## InTlF4 in C2/m
ML-r²SCAN+rVV10 results
heat of formation: -2.54 eV/atom

## monoclinic Lu2MgPtO6 in No. 14
ML-r²SCAN+U results
heat of formation: -2.83 eV/atom

## monoclinic PdInBi3 in No. 12
ML-r²SCAN+rVV10 results
heat of formation: -0.10 eV/atom

## triclinic C12H13S9Rb in No. 2
ML-r²SCAN+rVV10 results
heat of formation: -0.01 eV/atom